Rough figures, taken from calculations and perturbed at random

[approximate HSE06] rock-salt MgO, first-neighbour pair formed by B substituting for Mg and B substituting for Mg: binding energy (attraction positive) for B_Mg(-1) + B_Mg(0) → B_Mg–B_Mg(-1) = 4.75 eV
[approximate HSE06] m-HfO2, one Sr atom in place of a host Hf atom paired with Ta occupying one Hf site at nearest-neighbour distance (remark: the host may rearrange around Sr_Hf–Ta_Hf(+2); the host may rearrange around Sr_Hf–Ta_Hf(+1)): +2/+1 level, VBM-referenced = 0.71 eV
[approximate HSE06] beta-Ga2O3, C on O's site next to N on O's site: binding energy of the -1 complex = 1.95 eV
[approximate HSE06] Hf0.5Zr0.5O2 in hafnia's polar orthorhombic form, with Hf and Zr in alternate (001) planes, Y on Zr's site next to interstitial H: pair binding energy at total charge +1 = 0.04 eV
[approximate HSE06] monoclinic ZrO2 (space group P21/c), Ca atom occupying a Zr site paired with Ti replacing a Zr atom (remark: the host may rearrange around Ca_Zr–Ti_Zr(0)): location of ε(0/-2) above the valence band edge = 1.47 eV
[approximate HSE06] hexagonal GaN, Al on Ga's site next to Mg on Ga's site: Fermi-level-dependent binding energy at the valence band's top = 0.03 eV
[approximate HSE06] Si-I, C replacing a Si atom next to a Cr interstitial: energy released by the reaction C_Si(0) + Cr_i(0) → C_Si–Cr_i(0) = 0.2 eV
[approximate HSE06] wurtzite AlN (space group P63mc), Zr at a site normally held by Al as a nearest neighbour of the Ca-on-Al substitution: binding energy (positive if they attract) (Fermi level at mid-gap) = 0.22 eV
[approximate HSE06] 4H-SiC (space group P6_3mc), complex formed by S substituting for C and vanadium substituting for Si: binding energy (S_C^{••} + vanadium_Si^{•} -> (S_C-vanadium_Si)^{•••}, positive means attraction) = -0.44 eV
[approximate r2SCAN] GeO2, interstitial Ni atom in charge state +1, α-quartz, unpaired electrons: 1: rate-limiting migration barrier (along [0 0 1]) = 0.25 eV
[approximate r2SCAN] zinc-blende GaP, Cr_i with charge +1, unpaired electrons: 5: migration barrier (in all three dimensions) = 0.54 eV
[approximate r2SCAN] zinc-blende InP, Si substituting In and migrating via a In vacancy with charge -2: energy barrier for diffusion (excluding formation) (in all three dimensions) = 3.12 eV